Estimates, from a fitted model

For each compound: ML-estimated high-frequency dielectric constant; ML-estimated Debye temperature [K]; ML-estimated heat conductivity [W m⁻¹ K⁻¹]; ML-estimated bulk modulus [GPa]
CuMoSe4: 10.6 200 2.7 33
CaZr4Cu3O12: 5.1 570 2.8 190
In0.27Ga0.3As0.73P0.7: 12.8 290 2.7 57
EuSbO4: 4.10 410 6.2 150
Cu0.02Ca0.98F2: 1.97 520 7.7 80
Al0.28In0.0368Ga0.68Sn0.0032N: 4.82 660 20 190
AlFeMgSe4: 5.8 240 2.0 42
LaO3: 4.37 370 2.5 110
RbEu3Cl7: 2.88 200 1.0 30
K2Tb2AgSb3: 9.9 200 1.2 36
Y0.83VBi0.17O4: 4.20 430 4.5 130
Na0.99Rb0.01NiF3: 2.05 470 3.7 75
Ba2Se3: 5.9 180 0.8 34
Fe2PbO4: 5.3 300 3.5 72
RbGeBr5: 3.36 120 0.44 10
Ni0.867Sc0.153O2 (space group P-3m1): 9.2 480 12 100